# A fitted model's guesses (not calculations)

## C16H8N2 [P-1]
ML-r²SCAN+rVV10 results
Tr(κL)/3 of the isotopically pure material at room temperature (BTE, r2SCAN functional): 3.4 W/m-K

## Ag3Ca4Cu [Pmm2], v_Ca⁰ defect, Ca-rich chemical potentials
ML-r2SCAN results
formation energy E_f: 1.80 eV

## GeHfLa2 [P4/mmm]
ML-r2SCAN results
estimated band gap: 0.00 eV

## rubidium tetrathioarsenate(001) slab [Pnma]
ML-r²SCAN+rVV10 results
ionization potential (IP): 4.46 eV

## Sn2Se [Imma]
ML-r2SCAN results
modulus of rigidity: 15.0 GPa

## Mg5Rh4Ga2 [P-1], neutral Ga vacancy, Ga-rich
ML-r2SCAN results
formation energy E_f: 2.17 eV

## AsPSe3 [Ima2], La on P's site
ML-HSE06 results
remark: further charges may be stable
(0/+) donor level above the valence band: 0.28 eV

## Rb3InS2 [P31m]
ML-r²SCAN+rVV10 results
B0: 16.0 GPa

## Ag4Mn3OF11 [P1], (01-1) surface
ML-r²SCAN+U results
specific surface energy: 0.39 J m⁻²

## copper gallium oxide [R-3m], v_O defect
ML-HSE06 results
remark: further charges may be stable
(0/+) donor level above the valence band: 0.63 eV

## AuCu3 on β-Ga2O3(010)
ML-r²SCAN with HSE06 band edges results
remark: this method failed a lab check
electron barrier height: 1.26 eV

## P4/nmm AcOBr (001)/R-3c Al2O3 (11-23)
ML-r²SCAN+rVV10 results
remark: this method failed a lab check
work per unit area to separate the interface into two free surfaces: 0.56 J m⁻²

## BaAu6Ge2 [P4/mmm]
ML-r²SCAN+rVV10, from the Fermi surface results
directionally averaged Drude plasma energy: 4.94 eV

## amorphous Si61H25O14 at 2.176 g/cm³
ML-r²SCAN+rVV10 results
remark: a learned potential made the glass
Young's modulus E: 79 GPa

## LaIn3O6 [Ibam]
ML-r2SCAN results
remark: without LO-TO splitting
maximum zone-center phonon frequency (no LO-TO splitting): 640 cm⁻¹

## InN3NdV [P4/mmm], Va_N⁰ defect, N-rich chemical potentials
ML-r2SCAN results
formation energy E_f: 0.92 eV

## BKSe3 [P21/c], v_K defect, at the chemical potential limit most favorable to the defect
ML-r²SCAN+rVV10 with HSE06 band edges results
remark: further charges may be stable
E_form (EF at midgap): 0.01 eV

## Mn2Fe [Cm], (112) surface
ML-r2SCAN results
energy of adsorption of CO (r²SCAN meta-GGA): -1.89 eV

## Ca7HgMo8O32 [I-4], (110) surface
ML-r2SCAN results
specific surface energy: 0.63 J m⁻²

## Y2Zn3N4 [P21/m], neutral N vacancy, N-rich
ML-r2SCAN results
formation energy E_f: 1.92 eV

## Cr2Cs2MgO11S [C2]
ML-r2SCAN results
remark: without LO-TO splitting
maximum zone-center phonon frequency (no LO-TO splitting): 1092 cm⁻¹

## a-SiO2/a-HfO2 interface with Cs–V oxide interlayer (cation ratio 50:50, total cation dose 3.6×10¹⁴ cm⁻²)
ML-r2SCAN results
remark: a learned potential made the glass; this method failed a lab check; the HfO2 is largely crystalline
change in threshold voltage: -1.273 V

## Au3RbSe2(001) slab [P1]
ML-r²SCAN+rVV10 results
ionization potential (IP): 4.33 eV

## CaFeGa8HfRh6 [P-4]
ML-r2SCAN results
formation energy from the elements: -0.61 eV per atom